Calculated results with some random noise added

monoclinic HfZrO4 (hafnium zirconate) (Pc, monoclinic), oxygen divacancy, alloy in an ordered configuration by approximate hybrid DFT (HSE06) → transition level above valence band (+1/0) 3.71 eV
α-Al2O3 (R-3c), Ge on Al's site next to La on Al's site by approximate hybrid DFT (HSE06) (remark: some electrons of Ge_Al–La_Al(-3) may be the host's own; some electrons of Ge_Al(-3) may be the host's own) → binding energy (positive if they attract) (Ge_Al(-3) + La_Al(0) → Ge_Al–La_Al(-3)) 0.68 eV
hexagonal gallium mononitride, substitutional P on the N site complexed with substitutional Sn on the Ga site by approximate hybrid DFT (HSE06) → binding energy (positive if they attract) (between neutral defects) -0.16 eV
4H-SiC (P63mc), B on C's site next to a vacancy of Si by approximate hybrid DFT (HSE06) (remark: B_C–v_Si(-2) can rearrange into a lower defect; B_C–v_Si can rearrange into a lower defect; v_Si can rearrange into a lower defect) → binding energy (positive if they attract) (B_C(-1) + v_Si(-1) → B_C–v_Si(-2)) 0.28 eV
bixbyite yttrium sesquioxide, substitutional Al on the Y site complexed with substitutional Ca on the Y site by approximate hybrid DFT (HSE06) → transition level above valence band (0/-1) 0.98 eV
ZnTe (F-43m), He migration by the interstitial mechanism, zinc-blende, charge 0 by approximate hybrid DFT (HSE06) → migration barrier (in all three dimensions) 0.31 eV
α-quartz silicon(IV) oxide (P3_221, trigonal), substitutional C on the O site complexed with a missing O atom by approximate hybrid DFT (HSE06) (remark: C_O–v_O(0) has rearranged away from the named sites) → binding energy (positive if they attract) (between neutral defects) 0.52 eV
C (Fd-3m), Sb migration by the interstitial mechanism, diamond-cubic, charge +1, unpaired electrons: 2 by approximate DFT (r2SCAN) (remark: The final single points moved r2SCAN's barrier by +0.16 eV, so it depends on the k-points, or on which electronic state a run finds; If the spin changes on the way, to 0 unpaired electrons, the barrier in r2SCAN could be as low as 5.20 eV; If the spin changes on the way, to 0 unpaired electrons, the barrier in HSE06 could be as low as 5.27 eV) → migration barrier (in all three dimensions) 6.31 eV
m-zirconium(IV) oxide, substitutional Ca on the Zr site complexed with substitutional Ga on the Zr site by approximate hybrid DFT (HSE06) (remark: the host may rearrange around Ca_Zr–Ga_Zr(+1); a lower state of Ca_Zr–Ga_Zr(+1) may be missing; the host may rearrange around Ca_Zr–Ga_Zr(0)) → transition level below conduction band (+1/0) 4.35 eV
monoclinic InGaZnO4 (indium gallium zinc oxide) (P2/m, monoclinic), substitutional N on the O site complexed with a Zn-on-Ga antisite, alloy in an ordered configuration by approximate hybrid DFT (HSE06) (remark: the host may rearrange around N_O–Zn_Ga(+2)) → binding energy (positive if they attract) (Fermi level at mid-gap) -0.08 eV
rock-salt magnesium monoxide, substitutional Ga on the Mg site complexed with substitutional Ti on the Mg site by approximate hybrid DFT (HSE06) → transition level above valence band (+3/+2) 2.63 eV
beta-gallium sesquioxide, substitutional Li on the Ga site complexed with substitutional S on the O site by approximate hybrid DFT (HSE06) (remark: Li_Ga–S_O(+6) may not be converged; Li_Ga–S_O(+4) has rearranged away from the named sites) → transition level above valence band (+6/+4) 0.55 eV
bixbyite diindium trioxide, Pd_i diffusion, charge state +2, unpaired electrons: 2 by approximate DFT (r2SCAN) (remark: The lowest form's or the saddle's largest moves, in the smaller cell and then in HSE06, add up to over 0.8 Å, so HSE06's value is less sure; If the spin changes on the way, to 0 unpaired electrons, the barrier in r2SCAN could be as low as 1.35 eV; If the spin changes on the way, to 0 unpaired electrons, the barrier in HSE06 could be as low as 1.25 eV) → migration barrier (in all three dimensions) 2.17 eV
diamond cubic elemental silicon, substitutional Zn dopant complexed with a substitutional Zn dopant by approximate hybrid DFT (HSE06) → transition level above valence band (0/-1) 0.56 eV
zinc-blende boron nitride, Pd_i diffusion, charge state 0 by approximate DFT (r2SCAN) → migration barrier (in all three dimensions) 1.98 eV
monoclinic hafnium(IV) oxide (P2_1/c, monoclinic), substitutional In on the Hf site complexed with substitutional N on the O site by approximate hybrid DFT (HSE06) → binding energy (positive if they attract) (In_Hf(-1) + N_O(-1) → In_Hf–N_O(-2)) -0.21 eV
tetragonal strontium titanium trioxide (I4/mcm, tetragonal), substitutional Mg on the Ti site complexed with substitutional Na on the Sr site by approximate hybrid DFT (HSE06) (remark: sensitive to the host's soft mode; the perfect host can distort, which the reference lacks) → binding energy (positive if they attract) (Fermi level at mid-gap) -0.14 eV
bcc wolfram, vacancy-assisted diffusion of substitutional Pt on W sites by approximate DFT (r2SCAN) → migration barrier (in all three dimensions) 1.73 eV
bulk 2H-tungsten(IV) sulfide, Cu_i diffusion, charge state +1 by approximate hybrid DFT (HSE06) → migration barrier (within the (0 0 1) plane) 0.4 eV
wurtzite beryllium monoxide, vacancy-assisted diffusion of substitutional C on O sites, charge state 0 by approximate hybrid DFT (HSE06) → migration barrier (within the (0 0 1) plane) 2.58 eV
zinc-blende gallium monoarsenide, O_i diffusion, charge state 0 by approximate DFT (r2SCAN) → migration barrier (in all three dimensions) 1.36 eV
rhombohedral perovskite lanthanum aluminium oxide, substitutional Hf on the Al site complexed with substitutional N on the O site by approximate hybrid DFT (HSE06) → binding energy (positive if they attract) (Hf_Al(+1) + N_O(-1) → Hf_Al–N_O(0)) -0.24 eV
fcc copper, vacancy-assisted diffusion of substitutional Pd on Cu sites by approximate DFT (r2SCAN) → migration barrier (in all three dimensions) 0.4 eV
cubic calcium difluoride, substitutional La on the Ca site complexed with substitutional La on the Ca site by approximate hybrid DFT (HSE06) → transition level above valence band (+1/0) 7.8 eV
ZB indium monophosphide, substitutional O on the P site complexed with substitutional O on the P site by approximate hybrid DFT (HSE06) → binding energy (positive if they attract) (between neutral defects) 1.47 eV
Ru (P63/mmc), Pt migration by the vacancy mechanism, hcp, on Ru's site, paired with a vacancy of Ru by approximate DFT (r2SCAN) → migration barrier (within the (0 0 1) plane) 2.49 eV
zinc-blende ZnS (F-43m), vacancy of Zn next to a vacancy of Zn by approximate hybrid DFT (HSE06) (remark: v_Zn–v_Zn(0) can rearrange into a lower defect; v_Zn–v_Zn can rearrange into a lower defect) → binding energy (positive if they attract) (v_Zn(0) + v_Zn(0) → v_Zn–v_Zn(0)) 0.52 eV
La2O3 (P-3m1), Br migration by the interstitial mechanism, hexagonal, charge +1 by approximate DFT (r2SCAN) → migration barrier (within the (0 0 1) plane) 2.47 eV
zinc-blende cadmium(II) telluride, substitutional Ga on the Cd site complexed with substitutional Ga on the Cd site by approximate hybrid DFT (HSE06) → binding energy (positive if they attract) (between neutral defects) 0.15 eV
zinc-blende ZnSe, In_i diffusion, charge state +1 by approximate hybrid DFT (HSE06) → migration barrier (in all three dimensions) 0.46 eV
beta-trisilicon tetranitride (P6_3/m, hexagonal), substitutional Ge on the Si site complexed with the H interstitial by approximate hybrid DFT (HSE06) → binding energy (positive if they attract) (between neutral defects) 0.53 eV
ZnO (P63mc), Be migration by the vacancy mechanism, wurtzite, on Zn's site, paired with a vacancy of Zn, charge -2 by approximate DFT (r2SCAN) → migration barrier (in all three dimensions) 1.84 eV